{"formula": "B4Co3Fe (10-11)", "sg": "R3, rhombohedral", "xc": "ML-RPBE", "adsorption energy of H by RPBE [eV]": -0.19}
{"formula": "Pd6Au5Pt", "sg": "Pm", "case": "(10-1) surface", "xc": "ML-RPBE", "adsorption energy of H by RPBE [eV]": -0.38}
{"formula": "P2RuV (130)", "sg": "Pmc21, orthorhombic", "xc": "ML-RPBE", "adsorption energy of OOH by RPBE [eV]": 2.73}
{"formula": "ordered Ba0.5Ca0.5Sn2 (01-11)", "sg": "P-3m1, trigonal", "xc": "ML-DFT (r2SCAN)", "adsorption energy of O by r2SCAN [eV]": -0.87}
{"formula": "Al14GeMn (1-10)", "sg": "P-1, triclinic", "xc": "ML-DFT (r2SCAN)", "adsorption energy of C by r2SCAN [eV]": 2.38}
{"formula": "Mo2Ni4Ta3 (101)", "sg": "I4/mmm, tetragonal", "xc": "ML-DFT (r2SCAN)", "adsorption energy of F by r2SCAN [eV]": -2.14}
{"formula": "Bi3C2Y7 (201)", "sg": "Cmmm, orthorhombic", "xc": "ML-DFT (r2SCAN)", "adsorption energy of H2O by r2SCAN [eV]": -1.08}
{"formula": "BPd6Zn2 (011)", "sg": "Aem2, orthorhombic", "xc": "ML-RPBE", "adsorption energy of OH by RPBE [eV]": 0.04}
{"formula": "actinium oxyfluoride (10-11)", "sg": "R-3m, rhombohedral", "xc": "ML-RPBE", "adsorption energy of H by RPBE [eV]": 1.11}
{"formula": "IrSn3 (21-30)", "sg": "P-6m2, hexagonal", "xc": "ML-RPBE", "adsorption energy of H by RPBE [eV]": -0.06}
{"formula": "SrMgMo3O8", "sg": "P63mc", "case": "(10-11) surface", "xc": "ML-BEEF-vdW, on RPBE's structures", "adsorption energy of CO by BEEF-vdW [eV]": -0.83}
{"formula": "IrMo3 (210)", "sg": "Pm-3n, cubic", "xc": "ML-RPBE", "adsorption energy of CH3 by RPBE [eV]": 0.20}